Estimates, from a fitted model

# ML-estimated band-gap energy [electron-volts]
Al0.95Au1.05O3 is 2.69
TiCu3AgSe4 is 1.31
CeAgTeS is 1.41
CuIn0.68Al0.32Se2 is 1.37
SrAg2O2 is 2.78
As0.95P0.05FeO4 (Cmcm, No. 63) is 2.38
Na2CuIn3Se6 is 1.66
NaGdSe2 is 3.02